Machine-learning estimates, not calculations

Compound; Symmetry; Case; Theory; Result
bixbyite In2O3; -; complex of Be on the In site and a Cl atom occupying an O site; surrogate HSE06; binding energy associated with Be_In(0) + Cl_O(+1) → Be_In–Cl_O(+1) 0.88 eV
alpha-Al2O3; -; C on O's site next to interstitial O; ML-estimated HSE06; energy released by the reaction C_O(+1) + O_i(0) → C_O–O_i(+1) 3.76 eV
diamond cubic Si; -; complex of Mg substituting for Si and Pt substituting for Si; surrogate HSE06; binding energy (positive if they attract) (Fermi level at mid-gap) 2 eV
wurtzite GaN; -; C interstitial paired with interstitial N; ML-HSE06; binding energy (positive if they attract) (C_i(0) + N_i(+1) → C_i–N_i(+1)) 2.82 eV
4H-SiC; -; Cr_i defect in the first coordination shell of a single H interstitial; ML-HSE06; fixed-charge binding energy for Cr_i(+1) + H_i(-1) → Cr_i–H_i(0) 1.54 eV
β-Si3N4; -; Li on the Si site paired with Mn in place of one Si atom; ML-estimated HSE06; complex binding energy for total charge -5 -2.39 eV
Ge-I; -; Zn on Ge's site next to interstitial N; surrogate HSE06; binding energy (positive if they attract) (Fermi level at the valence band's top) 1.08 eV
HfZrO4; Pc; Hf-on-Zr substitution immediately neighbouring the Hf_i defect, an ordered alloy; ML-predicted HSE06; binding energy (positive if they attract) (Hf_Zr(0) + Hf_i(+4) → Hf_Zr–Hf_i(+4)) 0.36 eV
ZnTe; F-43m; F on the Te site paired with substitutional W on the Zn sublattice; estimated HSE06; association energy for F_Te(-1) + W_Zn(-1) → F_Te–W_Zn(-2) 0.53 eV
HfO2; Pca21; N at an O site beside a Mn_Hf substitution; estimated HSE06; complex binding energy for total charge +2 1.57 eV
cubic BN; -; complex of Sn substituting for B and Ta on the B site; estimated HSE06; energy released by the reaction Sn_B(+1) + Ta_B(+1) → Sn_B–Ta_B(+2) -0.45 eV
low quartz (SiO2); -; K on Si's site next to interstitial F; ML-predicted HSE06; energy lowering upon pairing, K_Si(-3) + F_i(-1) → K_Si–F_i(-4) -0.84 eV
monoclinic ZrO2; -; Li on Zr's site next to interstitial H; ML-estimated HSE06; binding energy (positive if they attract) (between neutral defects) 4.95 eV
zinc-blende GaAs; -; vacancy left by a missing As atom paired with the Ti_Ga substitutional defect at nearest-neighbour distance; surrogate HSE06; binding energy for Ti_Ga(+1) + v_As(-1) → Ti_Ga–v_As(0) 0.92 eV
crystalline InGaZnO4, with Ga and Zn ordered in rows; -; Na_In-W_In complex; estimated HSE06; defect-pair binding energy for Na_In(-1) + W_In(+3) → Na_In–W_In(+2) 1.49 eV
ZB InP; -; C_i defect directly beside an extra Cu atom between lattice sites; ML-predicted HSE06; binding energy of the complex formed via C_i(+1) + Cu_i(+1) → C_i–Cu_i(+2) 0.09 eV